| Formula | Space group | Method | Result |
|---|---|---|---|
| Lu2Cr5B2P6W | Pbam | ML-DFT-r2SCAN | ρ0λ along the best axis 28.9 ×10⁻¹⁶ Ω m² |
| Mn3CrNiRh5 | #164 | ML-DFT-r2SCAN | current spin polarization 17 % |